Surrogate-model predictions

titanium dioxide (TiO2) (P4_2/mnm), Ga diffusing interstitially, rutile, q=+1 by ML-predicted r²SCAN -> migration barrier 0.83 eV
SiC (P63mc), Mn migration by the vacancy mechanism, 4H, on C's site, paired with a vacancy of C, charge -3 by ML-predicted r²SCAN -> migration barrier 4.25 eV
aluminum oxide (Al2O3) (R-3c), Se diffusing interstitially, corundum, q=+2 by ML-predicted r²SCAN -> migration barrier 2.47 eV
ZrO2 (P42/nmc), K migration by the interstitial mechanism, tetragonal, charge +1 by ML-estimated r²SCAN -> migration barrier 1.49 eV